Pr0.9Al0.1O1.29N0.14 on 4H-SiC | ML-r2SCAN with hybrid band edges (remark: a learned potential made the glass; this method failed a lab check; 4f levels left out) | conduction-band offset ΔE_c (Pr0.9Al0.1O1.29N0.14 relative to 4H-SiC) 0.03 eV